Machine-learning estimates, not calculations

| crystal | method | remark | work of separation [J/m²] |
|---|---|---|---|
| film of cubic Ta3Al2C(100) on cubic MgTe2(100) | ML-r2SCAN+rVV10 | this method failed a lab check: work of separation | 2.11 |
| C2/c LiTa3O8(110) on R-3m RbLuO2(10-14) | ML-r2SCAN+rVV10 | - | 0.7 |
| Ce(001)/MoB2(01−12) (rhombohedral MoB2 structure) interface | ML-r2SCAN+rVV10 | this method has passed no lab check, and failed one on pairs that react | 3.51 |
| film of fcc Pb(100) on hexagonal Ti2InN(0001) | ML-r2SCAN+rVV10 | - | 2.54 |
| I4/mmm SnF4(001) on P-4m2 AlInAs2(100) [zincblende (110)] | ML-r2SCAN+rVV10 | - | 0.93 |
| film of hexagonal Tm(10-11) on A15 Cr3Si(100) | ML-r2SCAN+rVV10 | - | 3.55 |
| Rh(111)/N-terminated Ta2N(11−21) (ε-Fe2N structure) interface | ML-r2SCAN+rVV10 | this method has passed no lab check, and failed one on pairs that react | 3.52 |
| film of monoclinic BaBiO3(010) on rhombohedral CdCN2(01-12) | ML-r2SCAN+rVV10 | - | 0.99 |
| film of tetragonal VNi3(001) on cubic Fe4N(100) | ML-r2SCAN+rVV10 | - | 5.06 |
| film of trigonal ZrTe2(0001) on monoclinic Nb2Se3(10-1) | ML-r2SCAN+rVV10 | - | 0.33 |
| film of L12 ScRh3(100) on TaN(10-10) [P-62m] | ML-r2SCAN+rVV10 | - | 4.5 |
| film of hexagonal Hf(0001) on orthorhombic ZrGe2(010) | ML-r2SCAN+rVV10 | - | 4.45 |
| film of orthorhombic perovskite NaMgF3(101) on orthorhombic Rb2Se3(010) | ML-r2SCAN+rVV10 | - | 0.58 |
| film of bcc Nb(100) on L10 MnPt(101) | ML-r2SCAN+rVV10 | - | 3.75 |
| P63/mmc Ru(10-11) on I4/mmm TiH2(101) | ML-r2SCAN+rVV10 | - | 3.84 |
| film of TiSi2(010) [Cmcm] on hexagonal Nb5N6(10-10) | ML-r2SCAN+rVV10 | - | 4.34 |